Estimates, from a fitted model

# ML-estimated band gap [eV]; ML-estimated volume per atom V₀ [Å³]; ML-estimated thermal conductivity [W/m·K]; ML-estimated formation enthalpy [eV/atom]
SrCdSn2S6 is 1.9 23.5 0.89 -0.96
Na4Cd(SiSe3)2 is 2.7 25.5 0.60 -0.99
HgRhSe6 (R-3, No. 148) is 1.0 23.7 0.96 -0.26
BaCr2SeO8 is 2.1 14.09 1.80 -1.97
Fe2CdSnS4 is 1.0 21.1 1.40 -0.56
Sn0.19Ca0.81S (Fm-3m) is 2.6 23.4 2.11 -2.02
Ba1.2Co0.8SiO4 (Pnma, No. 62) is 3.7 14.53 2.45 -2.89
KNb2Zr0.95Sb0.05S10 is 1.6 23.7 1.47 -1.09
Rb3SiTe3 (P21/c, No. 14) is 2.4 40.4 0.62 -0.99
BaTi0.91Zr0.09O3 is 3.3 12.99 3.08 -3.46
ZrSe1.9S0.1 is 1.1 24.9 4.67 -1.52
Bi4Zn7Te13 (C2/m, No. 12) is 0.60 29.9 0.83 -0.37
Ca0.96Sr0.04O is 6.8 14.05 13.3 -3.28
RbSe3YZn is 2.5 28.4 1.22 -1.62
Na2TmAlSe4 is 2.9 24.4 1.22 -1.56
Ni0.3Ca0.7Rh2S4 (Fd-3m, No. 227) is 0.56 17.57 2.32 -0.85
LaTb3WO9 is 3.6 13.72 1.38 -3.46
Y2O2.85S0.15 is 5.3 15.02 6.9 -3.93
Cu3P0.95In0.05Se4 is 1.4 20.6 2.10 -0.22
GdTmS3 is 2.2 22.4 1.26 -2.32
IrGeSe is 1.1 17.69 10.6 -0.49
Pr4N2O3 is 1.8 16.80 2.13 -2.80
CeTbSe3 is 1.1 26.0 0.94 -2.14
La3GaCuTe7 is 1.0 31.0 0.77 -1.28
Sc(InS2)3 is 1.6 22.0 1.52 -1.09
BaPb0.3Ti0.7O3 is 2.9 13.65 1.89 -3.01
Ag1.95Au0.05O is 1.7 17.35 2.17 -0.13
Y4GaBiS9 is 2.0 22.2 0.91 -1.75
Li0.17Na0.83AsSe2 is 1.7 25.1 0.77 -0.61
PbO0.9S0.1 is 1.9 21.0 1.68 -1.11
Sn0.08Ga1.92O3 is 4.9 10.63 8.1 -2.23
Ge0.61Sn0.39O2 (P42/mnm, No. 136) is 4.1 10.28 34.1 -1.98